Surrogate-model predictions

With ML-estimated DFT-HSE06, we obtain for the Feᵢ–Hᵢ complex in baddeleyite (zirconia) (remark: shallow levels aren't counted) an acceptor ionization energy (0/-1) of 4.2 eV.
Calculations on the Nb_Si–V_N complex in beta-silicon nitride with ML-estimated DFT-HSE06 (remark: shallow levels aren't counted) yield a charge-state transition level (+1/0) referenced to the VBM of 1.59 eV.
With ML-DFT-HSE06, we obtain for the V_Zn–Sᵢ complex in zinc-blende ZnS (remark: shallow levels aren't counted) a charge-state transition level (+1/0) referenced to the VBM of 0.57 eV.
Calculations on the Mo_La–P_Al complex in rhombohedral lanthanum aluminate [No. 167] with ML-predicted DFT-HSE06 (remark: shallow levels aren't counted) yield a charge-state transition level (-2/-3) referenced to the VBM of 5.29 eV.